{"compound": "BiLa4SbSe2", "space_group": "P2/m, no. 10", "method": "ML-r²SCAN+rVV10", "absorptive part of the interband relative permittivity at 0.5 eV": 10}
{"compound": "Fe2AuCa2", "space_group": "P4/mbm, no. 127", "method": "ML-r2SCAN meta-GGA", "phonon free energy at 1000 K [meV atom⁻¹]": -451}